ML-HSE06 gives an oxygen interstitial in Ga3YO6 (C2/c, #15) (remark: further charges may be stable) a transition level above valence band (+1/0) of 1.2 eV.